Machine-learning estimates, not calculations

crystal	functional	remark	result
Pnnm FeAs2(010) deposited on I4/mmm K2HgO2(110)	ML-predicted r2SCAN+rVV10	-	separation work 0.42 J/m2
Pm-3m FeRh(110) deposited on P4/mmm MnGa(001)	ML-predicted r2SCAN+rVV10	-	separation work 3.94 J/m2
P6/mmm LaCu2(10-11) deposited on Pnma SnS(100)	ML-predicted r2SCAN+rVV10	this method failed a lab check: work of separation	separation work 1.24 J/m2
R32 Ni3Se2(11-20) on P-4m2 InGaAs2(112) [zincblende (110)]	ML-predicted r2SCAN+rVV10	this method failed a lab check: work of separation	separation work 2.09 J/m2
R-3m Bi4Se3(0001) on P-3m1 Sc2C(0001)	ML-predicted r2SCAN+rVV10	-	separation work 2.69 J/m2
Fm-3m LaMg3(111) deposited on Fm-3m Rh(111)	ML-predicted r2SCAN+rVV10	-	separation work 3.78 J/m2
P6/mmm SrPd5(10-10) deposited on Pmc21 InGaN2(100) [wurtzite (11-20)]	ML-predicted r2SCAN+rVV10	this method failed a lab check: work of separation	separation work 2.34 J/m2
R-3m PtCoO2(0001) deposited on I4/mcm Ta5Si3(110)	ML-predicted r2SCAN+rVV10	-	separation work 7.05 J/m2
P63/mmc La(0001) on Immm LiC(011)	ML-predicted r2SCAN+rVV10	this method failed a lab check: work of separation	separation work 1.11 J/m2
I-43d Cu15Si4(100) on Im-3m Mo(100)	ML-predicted r2SCAN+rVV10	-	separation work 4.21 J/m2
I4/mmm In(101) deposited on P6/mmm YbSi2(10-11)	ML-predicted r2SCAN+rVV10	-	separation work 1.08 J/m2
I-42d ZnCN2(110) deposited on I-42d ZnSiAs2(101)	ML-predicted r2SCAN+rVV10	-	separation work 0.54 J/m2
P-3m1 PtSe2(0001) deposited on Fm-3m K2PtCl6(110)	ML-predicted r2SCAN+rVV10	this method failed a lab check: work of separation	separation work 0.17 J/m2
Bi(0001)/wurtzite-structured GaN(11−20)	ML-predicted r2SCAN+rVV10	this method failed its lab check	ideal work of separation (W_sep) 0.57 J/m2
P-3m1 MgCl2(0001) on P63/mmc K3Sb(10-10)	ML-predicted r2SCAN+rVV10	-	separation work 0.17 J/m2
I41md NbAs(001) deposited on I4/mcm Nb5Si3(100)	ML-predicted r2SCAN+rVV10	-	separation work 4.21 J/m2